Surrogate-model predictions for real and hypothetical materials.

We ran ML-r²SCAN on a neutral iridium monovacancy (VIr) in Ag-Ca-Ir compound AgCa6Ir (space group C2/c, monoclinic) (Ir-rich) and found that its formation enthalpy is 1.52 eV. When a neutral Ni vacancy in MgNi2 (space group P63/mmc) (Ni-rich) is calculated with ML-r²SCAN, the formation enthalpy is 1.21 eV. When a neutral Cu vacancy in NiPt4Cu3 (space group I4/mmm) (Cu-rich) is calculated with ML-r²SCAN, the formation enthalpy is 1.26 eV. We ran ML-r2SCAN+rVV10 on a neutral tellurium monovacancy (VTe) in Ca2ZnTe3 (calcium zinc telluride) (space group Cc, monoclinic) (Te-rich) and found that its formation enthalpy is 3.24 eV.